ML estimates for known or invented materials:

MgBeSi2As4 [P3]
functional: ML-r2SCAN
estimated band gap: 1.26 eV

BaCr2O4 [Cmcm]
functional: ML-r2SCAN+U
mean electron effective mass: 2.06 electron masses

SrInGe [P-6m2]
functional: ML-r2SCAN
remark: without LO-TO splitting
highest zone-center phonon frequency: 209 cm⁻¹

CaPd4Cu [P4/mmm], (110)-oriented surface
functional: ML-r2SCAN
surface energy: 1.35 J/m²

Li21H16SOP [P-1]
functional: ML-HSE06
estimated band gap: 3.21 eV

Fm-3m Ag(100) on P2/c GdTaO4(001)
functional: ML-r2SCAN+rVV10 with HSE06 band edges
remark: this method failed a lab check; 4f levels left out
electron barrier: 1.01 eV

Mg4MnPt5 [P4/mmm]
functional: ML-r2SCAN
bulk modulus: 142 GPa

film of Au(111) on fluorite-type SrF2(111)
functional: ML-r2SCAN+rVV10
remark: this method failed a lab check
work of separation: 0.43 J/m²

Y2GaTe4 [R-3m], (0001)-oriented surface
functional: ML-r2SCAN+rVV10
work function: 5.88 eV

Sc2Si2O7 [C2/m], Si vacancy
functional: ML-r2SCAN with HSE06 band edges
remark: further charges may be stable
transition level above valence band (+1/0): 2.40 eV

TlBaSeBr [R3m]
functional: ML-r2SCAN+rVV10
hole mass: 1.08 m_e

a-Hf28.2Y4.1Al2.1O65.6
functional: ML-r2SCAN with HSE06's shift
remark: a learned potential made the glass; this method failed a lab check
estimated Tauc gap: 5.52 eV